Estimates, from a fitted model

# ML-estimated C12 [GPa]; ML-estimated Debye temperature [K]; ML-estimated coefficient of thermal conductivity [W/(m K)]; ML-estimated enthalpy of formation ΔH_f [eV per atom]
Sr3Ga2As4: 27.3 259 1.51 -1.0
NbCoNi: 159 427 20.2 -0.22
AlCo₂Pt: 174 365 55 -0.47
Fe₀.₈₆Si₀.₁₄: 100 439 22.8 -0.14
AgBr₃Gd₂Ge: 25.2 186 0.76 -1.4
Al₂Mg₃Se₁₂Si₃: 27.6 255 1.13 -1.0
Cl₂₆I₃Na₆Pd₃Sb: 10.1 151 0.82 -1.0
PrRu₂Zn₂: 94 244 16.3 -0.26
ErLiSn (P6₃mc): 32.3 291 2.74 -0.67
Co₀.₈₅H₀.₁₅: 139 455 41.2 0.00
KNaWO4: 24.1 280 1.75 -2.3
CdF₁₅Ir₃Rb: 15.7 199 1.28 -1.9
GdNi0.3In1.7 (P63/mmc): 45.1 227 13.9 -0.59
Al₂Lu₃: 40.3 242 5.4 -0.44
Ni3.04Al0.704Se0.176Ta0.08: 143 439 11.9 -0.37
Cl₁.₈F₀.₂: 4.66 152 1.01 -0.24